Estimated by a model fitted to DFT

ML-estimated hybrid DFT (HSE06) predicts that Be on Si's site next to vanadium (V, which isn't a vacancy) on Si's site in 4H-SiC (P63mc) (remark: shallow levels aren't counted) has an ε(1−/2−) − Ev of 1.96 eV.
ML-predicted HSE06 predicts that a nearest-neighbor pair of an As atom occupying an O site and As substituting for O in MgO (Fm-3m) (remark: shallow levels aren't counted) has a transition level above valence band (+2/+1) of 2.11 eV.
surrogate HSE06 gives a complex of arsenic substituting for zinc and niobium replacing an indium atom in crystalline InGaZnO4, with Ga and Zn ordered in rows (remark: shallow levels aren't counted) a +5/+3 level, VBM-referenced of 1.26 eV.
estimated HSE06 gives La substituting for Hf directly beside the Hf monovacancy in monoclinic HfO2 (P21/c) (remark: shallow levels aren't counted) a -3/-5 thermodynamic level (from VBM) of 2.56 eV.
ML-predicted HSE06 gives a single Al atom replacing La with a single O atom replacing La as its nearest neighbour in hexagonal La2O3 (remark: shallow levels aren't counted) a transition level above valence band (-3/-5) of 4.24 eV.
surrogate HSE06 gives substitutional Li on the Si site immediately neighbouring the Fe interstitial in SiGe, ordered as zinc blende (the real alloy is random) (remark: shallow levels aren't counted) a transition level above valence band (+1/0) of 0.04 eV.
ML-predicted HSE06 gives Cd on the Si sublattice as a nearest neighbour of Be on the Hf sublattice in hafnon (HfSiO4) (remark: shallow levels aren't counted) a ε(0/-1) − E_V of 1.27 eV.
ML-predicted HSE06 gives an Al atom occupying a Zn site next to a Cu atom at an interstitial site in ZnTe (F-43m) (remark: shallow levels aren't counted) a transition level above valence band (+2/0) of 1.51 eV.
ML-predicted HSE06 gives a V_Te vacancy beside substitutional boron on the cadmium sublattice in zinc-blende CdTe (remark: shallow levels aren't counted) a +3/+1 level, VBM-referenced of 0.83 eV.
ML-estimated HSE06 gives an extra Cr atom between lattice sites adjacent to one O atom in an interstitial position in cubic diamond (C) (remark: shallow levels aren't counted) a ε(+1/0) referenced to the valence band edge of 2.67 eV.
ML-predicted HSE06 predicts that Te on O's site next to interstitial F in α-quartz SiO2 (remark: shallow levels aren't counted) has a thermodynamic charge transition level (+1/0) from the valence band of 3 eV.
surrogate HSE06 predicts that the nearest-neighbour pair of a single Be atom replacing Ga and the Mn_Ga substitutional defect in monoclinic Ga2O3 (remark: shallow levels aren't counted) has an energy of the +2/+1 transition above the valence band top of 0.36 eV.